Estimates for ideal, clean interfaces

Compound & Functional & Remark & Result \\
\hline
Pm-3m HfRu(110) on I41/amd ScPO4(110) & ML-estimated r²SCAN+rVV10 & this method failed a lab check: work of separation & interface separation energy 1.36 J/m2 \\
C2/m Hf2Te(001) on Pm-3m PbTiO3(110) & ML-estimated r²SCAN+rVV10 & this method failed a lab check: work of separation & interface separation energy 1.19 J/m2 \\
Pnma SrNbO3(010) on R-3m CuAlO2(01-12) & ML-estimated r²SCAN+rVV10 & this method failed a lab check: work of separation & interface separation energy 1.62 J/m2 \\
Rb$_2$PtS$_2$ (001)/Ca$_2$Si (001) junction & ML-estimated r²SCAN+rVV10 & - & interface separation energy 0.5 J/m2 \\
SrSn$_2$As$_2$ (0001)/δ-NbN (100) junction & ML-estimated r²SCAN+rVV10 & - & interface separation energy 0.78 J/m2 \\
ScPt$_3$ (110)/FeAs$_2$ (010) junction & ML-estimated r²SCAN+rVV10 & this method failed a lab check: work of separation & interface separation energy 2.73 J/m2 \\
SrSnO$_3$ (010)/NdN (100) junction & ML-estimated r²SCAN+rVV10 & - & interface separation energy 2.15 J/m2 \\
Cmcm Fe3Al2Si4(001) on R-3m RbHoS2(0001) & ML-estimated r²SCAN+rVV10 & this method failed a lab check: work of separation & interface separation energy 0.35 J/m2 \\
Pm-3m TbMg(110) on Fm-3m Mg2Si(111) & ML-estimated r²SCAN+rVV10 & this method failed a lab check: work of separation & interface separation energy 1.22 J/m2 \\
KMnF$_3$ (100)/ZnIn$_2$Se$_4$ (100) junction & ML-estimated r²SCAN+rVV10 & - & interface separation energy 0.3 J/m2 \\
BaNbO$_3$ (111)/Ba$_2$BiSbO$_6$ (10$\bar{1}$1) junction & ML-estimated r²SCAN+rVV10 & this method failed a lab check: work of separation & interface separation energy 2.17 J/m2 \\
MgPdF$_6$ (01$\bar{1}$2)/AlN (11$\bar{2}$0) junction & ML-estimated r²SCAN+rVV10 & - & interface separation energy 2.21 J/m2 \\
Pm-3m Sc3InN(111) on F-43m GaSb(110) & ML-estimated r²SCAN+rVV10 & this method failed a lab check: work of separation & interface separation energy 1.89 J/m2 \\
NbPd$_3$ (001)/YGe$_3$ (010) junction & ML-estimated r²SCAN+rVV10 & - & interface separation energy 4.83 J/m2 \\
P-421c Pd4S(100) on Pm-3m YAg(110) & ML-estimated r²SCAN+rVV10 & - & interface separation energy 3.85 J/m2 \\
Co (0001) on top of N-ended Ti$_3$AlN (111) & ML-estimated r²SCAN+rVV10 & this method has passed no lab check, and failed one on pairs that react & work of interfacial separation per unit area 3.69 J/m2 \\